Estimates, from a fitted model

Product: TmMg2 [Fd-3m]
ML-estimated lattice constant a: 7.02 Å
Product: Ag2CoTiO4 (Pmn21)
ML-estimated band gap: 2.14 electronvolts
Product: ZrS0.2Se1.8
ML-estimated band gap: 0.79 electronvolts
Product: CeGe12Os4 [Im-3]
ML-estimated lattice constant a: 9.55 Å
Product: CrSn4Se8
ML-estimated thermal conductivity: 0.87 W m⁻¹ K⁻¹
Product: Hg2IrBr3Cl4
ML-estimated formation enthalpy: -0.64 eV/atom
Product: SbSe
ML-estimated Debye θ: 189 kelvins
Product: TbCuSO [P4/nmm]
ML-estimated lattice constant a: 3.776 Å